orthorhombic NaInTeSe (I2_12_12_1, #24), Na vacancy defect, in the growth that favours it most by ML-r2SCAN+rVV10 with HSE06 band edges (remark: further charges may be stable) => E_form at the VBM (q = -1) 1.59 eV